Machine-learning estimates for real and hypothetical materials (not first-principles results).

crystal; symmetry; system; method; remark; valence band maximum below the vacuum level [eV]
GaAgNd₂S₅(101) surface; Pnma; -; ML-r2SCAN; 4f levels left out; 5.35
Cs4ZnH4S; P-4n2; (110) surface; ML-r2SCAN+rVV10; -; 3.53
OsRbO₄F(110) surface; C2/m; -; ML-r2SCAN; -; 7.53
WSc₈N₁₀(151) surface; C2/m; -; ML-r2SCAN; -; 4.01
InBa₂AsSe₅(010) surface; Cmc2₁; -; ML-r2SCAN; -; 5.43
YSb3S6; Pmn21; (010) surface; ML-r2SCAN; -; 6.06
NbCsS₃(011) surface; P2₁/c; -; ML-r2SCAN+rVV10; -; 5.04
In2AlAsTe3; Cm; (010) surface; ML-r2SCAN; -; 5.21
MgLiNaF₄(001) surface; Imma; -; ML-r2SCAN; -; 8.08
MnGeO₃ (manganese metagermanate); C2/c; (111̄) face; ML-r2SCAN+U; -; 5.69
La2Se3; R-3c; (11-23) surface; ML-r2SCAN; -; 5.37
Cu2MgBS3Cl; Pmn21; (010) surface; ML-r2SCAN; -; 5.29
SnO₇N₂(130) surface; Cmc2₁; -; ML-r2SCAN+U+rVV10; -; 8.40
Nb₄Al₂Te₇(0001) surface; R3m; -; ML-r2SCAN; -; 4.34
BiSb₃Te₆(010) surface; C2/m; -; ML-r2SCAN+rVV10; -; 4.98
ordered Sn₀.₅Ge₀.₅S₂(101) surface; P2₁/c; -; ML-r2SCAN; -; 6.55